At the ML-r2SCAN meta-GGA level, orthorhombic strontium hafnium tin oxide (SrHfSnO5) [Pbam] shows a predicted band gap of 3.72 eV.
According to ML-r2SCAN+rVV10, the (0001) surface of rhombohedral zinc iodide (ZnI) [R-3m] has an ionization energy of 5.67 eV.
According to ML-r2SCAN+rVV10, amorphous Y0.53Si0.47O1.02N0.48 (remark: a learned potential made the glass) has a Young's modulus of 117 GPa.
At the ML-r2SCAN+rVV10 level, amorphous C54H10Si36 (density 2.034 g/cm³) (remark: a learned potential made the glass) shows a Young's modulus of 146 GPa.
At the ML-r2SCAN+rVV10 with HSE06 band edges level, orthorhombic NbB(010) on top of rhombohedral CuAlO2(01-12) (remark: this method failed a lab check) shows an electron barrier of 1.33 eV.
According to ML-r2SCAN+rVV10, amorphous SnO2–Ga2O3–ZrO2 (82.9 mol% SnO2, 10.5 mol% Ga2O3, 6.6 mol% ZrO2) (remark: a learned potential made the glass) has a density of 6.32 g/cm³.
According to ML-r2SCAN+rVV10, the 1L-GeS/Ag(100) interface has a unrelaxed work of separation of 0.82 J/m².
According to ML-r2SCAN+U+rVV10, the (110) surface of monoclinic yttrium cobalt oxide (YCoO2) [Cc] has an ionization energy of 3.66 eV.